These calculated values have been blurred a little, so none is exact

crystal  space group  system  method  remark  result
sinoite (disilicon dinitride oxide)  -  V_O-V_Si  approximate DFT-HSE06  v_Si can rearrange into a lower defect  binding energy Eb for neutral pair from neutral constituents (isolated defects minus complex) 2.98 eV
gallium(III) arsenide  -  C_As-Ga_As  approximate DFT-HSE06  -  binding energy Eb for (C_As–Ga_As)^{-} from C_As^{-} + Ga_As^{0} (isolated defects minus complex) 0.41 eV
gallium(III) nitride  -  Fe_Ga-V_N  approximate DFT-HSE06  -  E(3+/2+) - E_VBM 1.3 eV
aluminium nitride  -  C_N-V_N  approximate DFT-HSE06  -  binding energy Eb for (C_N–V_N)^{-} from C_N^{-} + V_N^{0} (isolated defects minus complex) 0.3 eV
elemental silicon  -  N_Si-Zn_Si  approximate DFT-HSE06  -  acceptor ionization energy (0/−) 0.05 eV
cubic indium sesquioxide  -  Ge_In-Si_In  approximate DFT-HSE06  -  binding energy Eb for neutral pair from neutral constituents (isolated defects minus complex) 0.13 eV
rhombohedral aluminium oxide  R-3c  diffusion of interstitial Ni, corundum, +2 charge state, unpaired electrons: 2  approximate DFT-r2SCAN  By the program's test, r2SCAN's top is a crossing of two electronic states, and not a smooth saddle  three-dimensional migration energy 3.23 eV
m-hafnium dioxide  -  In_Hf-Ti_Hf  approximate DFT-HSE06  -  binding energy Eb for neutral pair from neutral constituents (isolated defects minus complex) 0.21 eV
zircon-type hafnium orthosilicate  -  Al_Si-La_Hf  approximate DFT-HSE06  Al_Si–La_Hf can rearrange into a lower defect  binding energy Eb for Fermi level in the middle of the gap (isolated defects minus complex) -0.54 eV
4H-carborundum  -  V_C defect  approximate DFT-HSE06  -  donor ionization energy (+/0) 1.57 eV
nickel  -  Co–vacancy pair moving on the Ni sublattice  approximate DFT-r2SCAN  -  three-dimensional migration energy 1.38 eV
C  Fd-3m  O on C's site next to interstitial C  approximate DFT-HSE06  -  binding energy Eb for Fermi level at the valence band maximum (isolated defects minus complex) 5.84 eV
α-quartz silicon dioxide  P3221  As_Si-H_i  approximate DFT-HSE06  -  binding energy Eb for (As_Si–H_i)^{0} from As_Si^{-} + H_i^{+} (isolated defects minus complex) 3.14 eV
tetragonal stannic oxide  P42/mnm  Ti–vacancy pair moving on the Sn sublattice, rutile, -4 charge state  approximate DFT-r2SCAN  -  migration barrier height along [0 0 1] 3.37 eV
ZnS  F-43m  Cl migration by the interstitial mechanism, zinc-blende, charge +1  approximate DFT-r2SCAN  -  three-dimensional migration energy 1.1 eV
β-Si3N4  P63/m  O on N's site next to P on Si's site  approximate DFT-HSE06  -  E(2+/0) - E_VBM 1.63 eV